# Learned estimates of DFT results (not first-principles results)

Compound	Method	Result
ZnCdSe (Zn content 68.75%)/Zn0.125Mg0.875S0.3125Se0.6875 heterojunction on InAs(110)	ML-HSE06+SOC	estimated energy gap of Zn0.6875Cd0.3125Se 1.24 eV
AlGaAs (Al content 31.25%)/AlGaAs (Al content 50%) heterojunction on GaAs(001)	ML-HSE06+SOC	estimated energy gap of Al0.3125Ga0.6875As 1.72 eV